Machine-learning estimates, not calculations

ML-estimated r2SCAN+rVV10 run on SrHg(111) (Pm3̄m)/YPt₃(100) (Pm3̄m) stack finished: ideal work of separation (W_sep) = 2.85 J m⁻²
ML-estimated r2SCAN+rVV10 run on CoSi₂(110) with an AgMg(110) overlayer (remark: this method has passed no lab check, and failed one on pairs that react) finished: separation work = 2.27 J m⁻²
ML-estimated r2SCAN+rVV10 run on Pm-3m TbMg(110) on Fd-3m TiW(100) [bcc (100)] finished: ideal work of separation (W_sep) = 2.59 J m⁻²
ML-estimated r2SCAN+rVV10 run on In(110) (I4/mmm)/CdF₂(111) (Fm3̄m) stack (remark: this method failed a lab check: work of separation) finished: ideal work of separation (W_sep) = 0.49 J m⁻²
ML-estimated r2SCAN+rVV10 run on Ti₂AlN(0001) (P6₃/mmc)/PdSi(011) (Pnma) stack finished: ideal work of separation (W_sep) = 3.93 J m⁻²
ML-estimated r2SCAN+rVV10 run on Fm-3m Cu(111) on Fd-3m YPt2(110) finished: ideal work of separation (W_sep) = 3.1 J m⁻²
ML-estimated r2SCAN+rVV10 run on LaNi₂(111) (Fd3̄m)/Ti₃AlN(111) (Pm3̄m) stack finished: ideal work of separation (W_sep) = 2.6 J m⁻²
ML-estimated r2SCAN+rVV10 run on CoPt(100) (P4/mmm)/LaAsTe(100) (Pnma) stack (remark: this method failed a lab check: work of separation) finished: ideal work of separation (W_sep) = 2.39 J m⁻²
ML-estimated r2SCAN+rVV10 run on Re(0001) on Al2O3(100) (β-gallia structure) (remark: this method failed a lab check: a work of adhesion's change between two substrates) finished: separation work = 0.84 J m⁻²
ML-estimated r2SCAN+rVV10 run on Pb(100) (Fm3̄m)/NaI(100) (Fm3̄m) stack (remark: this method failed a lab check: work of separation) finished: ideal work of separation (W_sep) = 0.26 J m⁻²
ML-estimated r2SCAN+rVV10 run on P63/mmc Zn(0001) on Cmcm BaPd(010) finished: ideal work of separation (W_sep) = 1.25 J m⁻²
ML-estimated r2SCAN+rVV10 run on Co(0001) (P6₃/mmc)/La₂O₃(011̄1) (P3̄m1) stack (remark: this method failed a lab check: work of separation) finished: ideal work of separation (W_sep) = 1.32 J m⁻²
ML-estimated r2SCAN+rVV10 run on Fd-3m YRh2(111) on I4/mmm TiGa3(001) finished: ideal work of separation (W_sep) = 3.12 J m⁻²
ML-estimated r2SCAN+rVV10 run on Po(100) (Pm3̄m)/PtSe₂(0001) (P3̄m1) stack finished: ideal work of separation (W_sep) = 0.51 J m⁻²
ML-estimated r2SCAN+rVV10 run on Nb₅Se₄(110) (I4/m)/CsCl(110) (Pm3̄m) stack (remark: this method failed a lab check: work of separation) finished: ideal work of separation (W_sep) = 0.44 J m⁻²
ML-estimated r2SCAN+rVV10 run on CaSnO₃(100) (Pnma)/Mg₂Si(110) (Fm3̄m) stack finished: ideal work of separation (W_sep) = 1.91 J m⁻²
ML-estimated r2SCAN+rVV10 run on TiAl(001) (P4/mmm)/SrPd₅(101̄0) (P6/mmm) stack finished: ideal work of separation (W_sep) = 4.85 J m⁻²
ML-estimated r2SCAN+rVV10 run on WSi₂(110) with a Pt₃Sn(111) overlayer (remark: this method has passed no lab check, and failed one on pairs that react) finished: separation work = 3.62 J m⁻²
ML-estimated r2SCAN+rVV10 run on Fm-3m TbAs(100) on P6/mmm VB2(10-12) finished: ideal work of separation (W_sep) = 2.52 J m⁻²
ML-estimated r2SCAN+rVV10 run on LiF(100) (Fm3̄m)/Sb₂TeSe₂(0001) (R3m) stack finished: ideal work of separation (W_sep) = 0.24 J m⁻²
ML-estimated r2SCAN+rVV10 run on Hf₂N₂S(0001) (P3̄m1)/Cs₂HgO₂(110) (I4/mmm) stack finished: ideal work of separation (W_sep) = 0.96 J m⁻²
ML-estimated r2SCAN+rVV10 run on Pm-3m YMg(100) on Ibam SiSe2(010) (remark: this method failed a lab check: work of separation) finished: ideal work of separation (W_sep) = 2.95 J m⁻²
ML-estimated r2SCAN+rVV10 run on Hf₃Te₂(001) (I4/mmm)/Ge(100) (Fd3̄m) stack (remark: this method failed a lab check: work of separation) finished: ideal work of separation (W_sep) = 0.4 J m⁻²
ML-estimated r2SCAN+rVV10 run on F-43m AlAs(111)A on P63/m PrBr3(10-10) finished: ideal work of separation (W_sep) = 0.34 J m⁻²
ML-estimated r2SCAN+rVV10 run on P63/mmc La(0001) on P-3m1 AgScSe2(10-12) (remark: this method failed a lab check: work of separation) finished: ideal work of separation (W_sep) = 2 J m⁻²
ML-estimated r2SCAN+rVV10 run on Pt₂Si₃(0001) (P6₃/mmc)/Bi(0001) (R3̄m) stack finished: ideal work of separation (W_sep) = 0.94 J m⁻²
ML-estimated r2SCAN+rVV10 run on Sr-terminated SrZrO₃(010) with a Ni(111) overlayer (remark: this method failed a lab check: a work of adhesion's change between two substrates) finished: separation work = 1.3 J m⁻²
ML-estimated r2SCAN+rVV10 run on Mo₂B(001) (I4/mcm)/Cu₂WS₄(001) (I4̄2m) stack (remark: this method failed a lab check: work of separation) finished: ideal work of separation (W_sep) = 2.31 J m⁻²
ML-estimated r2SCAN+rVV10 run on I4/mmm In(101) on Fm-3m NaCl(110) (remark: this method failed a lab check: work of separation) finished: ideal work of separation (W_sep) = 0.31 J m⁻²
ML-estimated r2SCAN+rVV10 run on CuAl₂(101) (I4/mcm)/Rh(111) (Fm3̄m) stack finished: ideal work of separation (W_sep) = 4.46 J m⁻²
ML-estimated r2SCAN+rVV10 run on KErS₂(0001) (R3̄m)/Na₂Se(111) (Fm3̄m) stack finished: ideal work of separation (W_sep) = 0.49 J m⁻²
ML-estimated r2SCAN+rVV10 run on BaO-terminated BaTiO₃(001) with a Cu(001) overlayer (remark: this method failed a lab check: a work of adhesion's change between two substrates) finished: separation work = 0.68 J m⁻²